Ba₂CaAl₂As₄ in C2/m, La-on-Ba substitution, in the growth regime where the defect forms most readily; ML-r²SCAN+rVV10 with HSE06 band edges (remark: further charges may be stable); formation energy at the VBM for charge state 0 0.81 eV
Zn₃In₄Cu₄Se₃S₈ in C2; ML-r²SCAN; frequency of the highest longitudinal optical (LO) mode at the Γ point 339 1/cm